Machine-learning estimates, not calculations

zircon (ZrSiO4), Mg_Si–Al_Si pair; ML-HSE; binding energy (neutral pair from neutral constituents, positive means attraction): 0.85 eV
m-zirconia, Ga_Zr–B_Zr pair; surrogate HSE; binding energy (neutral pair from neutral constituents, positive means attraction): 1.34 eV
wurtzite gallium nitride in P63mc, F_i–C_Ga pair; ML-HSE; binding energy (C_Ga[+] + F_i[-] ⇌ (C_Ga-F_i)[0], positive means attraction): 1.48 eV
wurtzite ZnO in P63mc, Re on Zn's site next to Si on O's site; estimated HSE; binding energy (EF at the CBM, positive means attraction): 0.85 eV
zircon-type hafnium silicate, Ti_Hf–In_Si pair; ML-estimated HSE; binding energy (EF at the VBM, positive means attraction): 0.47 eV
InGaZnO4 in P2/m, vacancy of Ga next to interstitial O, an ordered alloy; estimated HSE; binding energy (neutral pair from neutral constituents, positive means attraction): 1.54 eV
cubic gallium phosphide, V_P–V_P pair; estimated HSE; binding energy (V_P[-] + V_P[-] ⇌ (V_P-V_P)[2-], positive means attraction): 0.69 eV
tetragonal germanium dioxide, Sb_Ge–Cl_O pair; ML-predicted HSE; binding energy (Cl_O[+] + Sb_Ge[+] ⇌ (Cl_O-Sb_Ge)[2+], positive means attraction): -0.68 eV
HZO in Pc, V_Zr–Cd_Zr pair, ordered arrangement of the alloy atoms; ML-predicted HSE; binding energy (Cd_Zr[2-] + V_Zr[4-] ⇌ (Cd_Zr-V_Zr)[6-], positive means attraction): -0.86 eV
alpha-quartz silica, P_Si–Fe_Si pair; surrogate HSE; binding energy (Fe_Si[-] + P_Si[+] ⇌ (Fe_Si-P_Si)[0], positive means attraction): 1.34 eV
diamond cubic silicon in Fd-3m, Zn_Si–Sb_Si pair; estimated HSE; binding energy (Sb_Si[+] + Zn_Si[-] ⇌ (Sb_Si-Zn_Si)[0], positive means attraction): 0.87 eV
zinc-blende SiGe, Li_i–F_i pair, ordered arrangement of the alloy atoms; surrogate HSE; binding energy (EF at the CBM, positive means attraction): 0.59 eV